Estimates for ideal, clean interfaces

When Au(111) on BaF2(110) (fluorite structure) is calculated with surrogate r²SCAN+rVV10 (remark: this method failed a lab check: a work of adhesion's change between two substrates), the interfacial cleavage energy is 0.39 J/m^2.
We ran surrogate r²SCAN+rVV10 on YOF(01-12) grown on YF3(101) and found that its work of separation (WoS) is 1.2 J/m^2.
We ran surrogate r²SCAN+rVV10 on Zn(0001) grown on Te(10-10) (remark: this method failed a lab check: work of separation) and found that its work of separation (WoS) is 0.53 J/m^2.
When Im-3m Cs(111) on R-3m B(10-11) is calculated with surrogate r²SCAN+rVV10 (remark: this method failed a lab check: work of separation), the work of separation (WoS) is 0.98 J/m^2.
We ran surrogate r²SCAN+rVV10 on Ta3B2(110) grown on Ag(100) and found that its work of separation (WoS) is 3.05 J/m^2.
We ran surrogate r²SCAN+rVV10 on Sn(110) grown on V2B3(111) and found that its work of separation (WoS) is 2.11 J/m^2.
When YGe(001) grown on LaFeO3(100) is calculated with surrogate r²SCAN+rVV10 (remark: this method failed a lab check: work of separation), the work of separation (WoS) is 1.71 J/m^2.
We ran surrogate r²SCAN+rVV10 on Ag2BaGeS4(100) grown on Ag3AsS4(010) and found that its work of separation (WoS) is 0.46 J/m^2.
When Y5Ge3(0001) grown on NbSi2(0001) is calculated with surrogate r²SCAN+rVV10, the work of separation (WoS) is 2.68 J/m^2.
When Ac(100) grown on Rb3AuO(110) is calculated with surrogate r²SCAN+rVV10 (remark: this method failed a lab check: work of separation), the work of separation (WoS) is 1.56 J/m^2.
When Ti2GaN(0001) grown on ZrSe2(0001) is calculated with surrogate r²SCAN+rVV10 (remark: this method failed a lab check: work of separation), the work of separation (WoS) is 2.25 J/m^2.
We ran surrogate r²SCAN+rVV10 on F-43m ScPdSb(110) on Fd-3m C(111) and found that its work of separation (WoS) is 3.6 J/m^2.
When Au(110) grown on Hf2S(0001) is calculated with surrogate r²SCAN+rVV10, the work of separation (WoS) is 4.07 J/m^2.
When Au(100) grown on CaO2(001) is calculated with surrogate r²SCAN+rVV10 (remark: this method failed a lab check: work of separation), the work of separation (WoS) is 0.78 J/m^2.
When Nb5Si3(100) grown on Tc(10-11) is calculated with surrogate r²SCAN+rVV10, the work of separation (WoS) is 4.84 J/m^2.
When Na(110)/LiF(110) is calculated with surrogate r²SCAN+rVV10 (remark: this method failed a lab check: a work of adhesion's change between two substrates), the interfacial cleavage energy is 0.37 J/m^2.